Machine-learning estimates, not calculations

crystal & space group & system & functional & remark & result \\
\hline
ZB GaAs & - & substitutional La on the Ga site with an interstitial N atom as its nearest neighbour & estimated HSE06 & - & pair binding energy for a Fermi level at the conduction band's bottom 0.33 eV \\
monoclinic HfO2 & - & Cd_Hf-Se_O pair & ML-predicted HSE06 & - & defect-pair binding energy for Cd_Hf(-2) + Se_O(+4) → Cd_Hf–Se_O(+2) 3.35 eV \\
bixbyite In2O3 & - & nearest-neighbor pair of an O atom at an interstitial site and interstitial F & surrogate HSE06 & - & binding energy when E_F lies at mid-gap 0.45 eV \\
Si2N2O & - & Ta interstitial in charge state +1, orthorhombic & ML-HSE06 & - & hopping barrier for long-range diffusion 0.9 eV \\
wurtzite AlN & - & S_N-C_i pair & ML-HSE06 & - & binding energy (positive if they attract) (Fermi level at mid-gap) 0.16 eV \\
3C-SiC & - & I_Si-S_C complex & ML-estimated HSE06 & shallow levels aren't counted & charge transition level (+2/+1) below the conduction band minimum 0.62 eV \\
α-quartz SiO2 & - & complex of Mg at a Si site and a Cr atom at an interstitial site & estimated HSE06 & shallow levels aren't counted & transition level for +1/0 relative to the VBM 2.85 eV \\
diamond-cubic Ge & Fd-3m & Bi_Ge substitutional defect next to substitutional F on the Ge site & ML-predicted HSE06 & - & energy gain upon Bi_Ge(+1) + F_Ge(-1) → Bi_Ge–F_Ge(0) 1.48 eV \\